# Machine-learning estimates for possibly hypothetical materials (not calculations)

formula, space group, method, result
Ag₃Cu₄, "P2₁/c, #14", ML-r²SCAN, σ_abs/V for a small spherical nanoparticle in water at λ = 400–700 nm 31.7 μm²/μm³
Ge₃Mg₂O₈, "P4₃32, #212", ML-r²SCAN, F_vib(1000 K) -154 meV/atom
ordered Hg₀.₅Cd₀.₅S, "P4̄m2, #115", ML-r²SCAN+rVV10, 66 component of the elastic stiffness tensor in Voigt notation 8.8 GPa
In₃PtSc₄, "P4/mmm, #123", ML-r²SCAN, 66 component of the elastic stiffness tensor in Voigt notation 49.1 GPa